Estimates for ideal, clean interfaces

Q: What does ML-estimated r²SCAN+rVV10 give for C49 zirconium disilicide (010) with a WC-type zirconium monotelluride (10-10) overlayer?
A: The work of separation per unit area is 2.05 J/m².

Q: What does ML-estimated r²SCAN+rVV10 give for rosiaite-type lead metaantimonate (10-11) with an AlB2-type yttrium disilicide (11-20) overlayer (remark: this method failed a lab check: work of separation)?
A: The work of separation per unit area is 1.78 J/m².

Task: estimate the ML-estimated r²SCAN+rVV10 result for rock-salt indium monotelluride (111) with a rhombohedral antimony(0001) overlayer.
Answer: work of separation per unit area 0.76 J/m²

Task: estimate the ML-estimated r²SCAN+rVV10 result for orthorhombic strontium zirconate (001) with a cubic strontium fluoride (110) overlayer.
Answer: work of separation per unit area 0.93 J/m²

Task: estimate the ML-estimated r²SCAN+rVV10 result for hexagonal Al₅C₃N(0001) with a tetragonal dititanium nitride (110) overlayer (remark: this method failed a lab check: work of separation).
Answer: work of separation per unit area 2.59 J/m²

Task: estimate the ML-estimated r²SCAN+rVV10 result for Fm-3m Ag(110) on I4/mcm Ba3TiS5(001) (remark: this method failed a lab check: work of separation).
Answer: work of separation per unit area 0.83 J/m²

Q: What does ML-estimated r²SCAN+rVV10 give for I4/mcm Pt3Ge(101) on Fm-3m NiSi2(111)?
A: The work of separation per unit area is 3.19 J/m².

Q: What does ML-estimated r²SCAN+rVV10 give for orthorhombic YGe(010) with a cubic iridium(110) overlayer?
A: The work of separation per unit area is 4.53 J/m².

Q: What does ML-estimated r²SCAN+rVV10 give for hexagonal nickel arsenide (10-10) with a tetragonal dinickel boride (110) overlayer?
A: The work of separation per unit area is 3.16 J/m².

Task: estimate the ML-estimated r²SCAN+rVV10 result for Pm-3m LaPb3(110) on R-3m SrCN2(01-12) (remark: this method failed a lab check: work of separation).
Answer: work of separation per unit area 0.72 J/m²

Task: estimate the ML-estimated r²SCAN+rVV10 result for cubic Ir₃Ge₇(110) with a hexagonal chromium aluminum carbide (10-10) overlayer.
Answer: work of separation per unit area 2.53 J/m²

Q: What does ML-estimated r²SCAN+rVV10 give for tetragonal cadmium tin arsenide (110) with a tetragonal pentamolybdenum trisilicide (101) overlayer (remark: this method failed a lab check: work of separation)?
A: The work of separation per unit area is 2.08 J/m².

Q: What does ML-estimated r²SCAN+rVV10 give for monoclinic titanium trisulfide (10-1) with a cubic SrTl(110) overlayer (remark: this method failed a lab check: work of separation)?
A: The work of separation per unit area is 1.41 J/m².

Q: What does ML-estimated r²SCAN+rVV10 give for Pmmn TaNi3(100) on R-3m Bi2Te2Se(0001) (remark: this method failed a lab check: work of separation)?
A: The work of separation per unit area is 1.39 J/m².

Q: What does ML-estimated r²SCAN+rVV10 give for hexagonal zirconium diboride (0001) with a γ′-Cu₃Al(001) overlayer?
A: The work of separation per unit area is 3.92 J/m².

Q: What does ML-estimated r²SCAN+rVV10 give for Fm-3m NbN(100) on Cc Cu2GeSe3(010) (remark: this method failed a lab check: work of separation)?
A: The work of separation per unit area is 1.38 J/m².

Task: estimate the ML-estimated r²SCAN+rVV10 result for bcc niobium(110) with an A15 Nb₃Au(111) overlayer.
Answer: work of separation per unit area 4 J/m²

Q: What does ML-estimated r²SCAN+rVV10 give for tetragonal lanthanum oxyfluoride (100) with a tetragonal pentatungsten trisilicide (110) overlayer (remark: this method failed a lab check: work of separation)?
A: The work of separation per unit area is 1.57 J/m².

Q: What does ML-estimated r²SCAN+rVV10 give for cubic YPt₃(100) with a bcc cesium(100) overlayer?
A: The work of separation per unit area is 1.7 J/m².

Q: What does ML-estimated r²SCAN+rVV10 give for rhombohedral La₄Ti₃O₁₂(01-12) with a rhombohedral ZnPdF₆(01-12) overlayer?
A: The work of separation per unit area is 1.29 J/m².

Q: What does ML-estimated r²SCAN+rVV10 give for cubic cadmium sulfide (110) with an orthorhombic scandium(III) telluride (001) overlayer?
A: The work of separation per unit area is 0.95 J/m².

Q: What does ML-estimated r²SCAN+rVV10 give for monoclinic strontium metaniobate (010) with an orthorhombic Pd₃S(110) overlayer (remark: this method failed a lab check: work of separation)?
A: The work of separation per unit area is 0.94 J/m².

Task: estimate the ML-estimated r²SCAN+rVV10 result for beryllium(0001) deposited on Nb-terminated Nb₂AlC(0001) (remark: this method has passed no lab check, and failed one on pairs that react).
Answer: interface separation energy 4.56 J/m²

Q: What does ML-estimated r²SCAN+rVV10 give for trigonal nickel ditelluride (0001) with a hexagonal copper(II) sulfide (0001) overlayer?
A: The work of separation per unit area is 0.98 J/m².